Read every value below as a machine-learned estimate of what the stated method would give, not as a calculation or measurement. Some random noise has been added.

The ML-r2SCAN functional places the work of separation for a film of Ag(001) on Al-ended 211 MAX-type Ti2AlN(0001) with O at a dose of 7.6e14 cm^-2 at the interface (remark: not checked against measurements) at about 0.73 J/m².
Turning to the Pd(001)-on-tungsten carbide-type MoC(10-10) interface carrying 9.5e14 O atoms per square centimetre (remark: not checked against measurements), the ML-r2SCAN impurity-modified work of separation amounts to 0.8 J/m².
Result for Ni(111) deposited over a sheet density of 7.6e14 Si atoms per cm² on HfO2(001) (baddeleyite structure) (remark: not checked against measurements), ML-r2SCAN level, relaxed work of separation (cost per unit area of detaching the film, with the impurity on the more favourable face): about 1.3 J/m2.
The predicted work of separation (relaxed separated slabs minus the joined interface, per unit area, with the impurity on its preferred side) for Rh(001) on ZnAl2O4(001) (spinel structure) with 2/3 ML of F trapped beneath the film (remark: this method failed a lab check: a work of adhesion's change between two substrates), using ML-r2SCAN+rVV10, is 0.8 J/m².
With the ML-r2SCAN+rVV10 functional, the interfacial work of separation for Pt(111) in contact with B-type pentoxide-type Nb2O5(111) across an interface containing a sheet density of 4.0e14 C atoms per cm² (remark: this method failed a lab check: a work of adhesion's change between two substrates) works out to 1.0 J/m².
Checked the ML-r2SCAN separation energy per unit area (after relaxation, impurity kept on the side that minimizes the energy) for an overlayer of Ni(111) on Hf-ended orthorhombic perovskite-type SrHfO3(010) with 10.0 Cl atoms per square nanometre at the buried interface (remark: not checked against measurements) and got 0.4 J/m2.
The entry for Ni(111) in contact with rutile-type IrO2(110) across an interface containing a sheet density of 1.4e15 Cr atoms per cm² (remark: this method has passed no lab check, and failed one on pairs that react) records the ML-r2SCAN+rVV10 relaxed work of adhesion as 4.9 J/m².
What does ML-r2SCAN give for the relaxed work of separation of an overlayer of Ba(110) on TiC(110) (rock salt structure) with an amount of Si equivalent to 1.33 ML at the buried interface (remark: not checked against measurements)? 1.6 J/m².
With the ML-r2SCAN+rVV10 functional, the impurity-modified work of separation for the Li(110)/α-silicon nitride-type Si3N4(0001) interface after the addition of N impurities at 1.3e15 cm⁻² (remark: this method failed its lab check) works out to 1.0 J/m².
We report the ML-r2SCAN+rVV10 work of separation (relaxed, with the impurity staying on whichever surface gives the lower energy) for CrB-type TaB(101) covered first with C at a coverage of 0.56 ML and then with Au(001) (remark: this method has passed no lab check, and failed one on pairs that react) as 2.1 J/m2.
The table lists the ML-r2SCAN+rVV10 relaxed film-substrate work of separation for the Sn(100)/spinel-type ZnAl2O4(001) stack with 9.2e14 atoms/cm² of B between the layers (remark: this method failed a lab check: a work of adhesion's change between two substrates) as 1.34 J/m2.
For Rh(111) on SiO2(111) (α-cristobalite structure) with H at an areal density of 9.5 nm^-2 where the two meet (remark: not checked against measurements), the ML-r2SCAN relaxed separation work (lower of the values for leaving the impurity on the film or on the substrate) is 0.4 J/m².
According to ML-r2SCAN, the film-substrate work of separation (including relaxation, with the impurity remaining on the surface where it is more stable) for Rh(111) on lithium niobate-type LiNbO3(11-20) with 5.7 S atoms per square nanometre trapped beneath the film (remark: not checked against measurements) equals about 0.07 J/m2.
